ML-PBEsol+U predicts that Cd₂CuGaS₄ (space group Cm) (remark: without LO-TO splitting) has a highest zone-center phonon of 358 cm-1.
ML-DFT (r2SCAN) predicts that triclinic CaO₅Si₂ (remark: without LO-TO splitting) has a highest zone-center phonon of 1073 cm-1.
ML-DFT (r2SCAN) predicts that Fe₂ScSi₂ (space group Pbcm) (remark: without LO-TO splitting) has a highest zone-center phonon of 464 cm-1.
ML-r²SCANh predicts that AgGa₂LiS₄ (space group I4̄) (remark: without LO-TO splitting) has a highest zone-center phonon of 403 cm-1.
ML-r²SCAN+U predicts that Ni₂O₂₄Pb₃V₆Zn₄ (space group P2₁) (remark: without LO-TO splitting) has a highest zone-center phonon of 939 cm-1.
ML-DFT (r2SCAN) gives AgH₆AuC₈I₂N₂ (space group P1̄) (remark: without LO-TO splitting) a highest zone-center phonon of 3225 cm-1.
ML-DFT (r2SCAN) predicts that K2S2O8 (space group P21/c) (remark: without LO-TO splitting) has a highest zone-center phonon of 1296 cm-1.
ML-DFT (r2SCAN) predicts that O₆ScSr₂Ta (space group C2/m) (remark: without LO-TO splitting) has a highest zone-center phonon of 847 cm-1.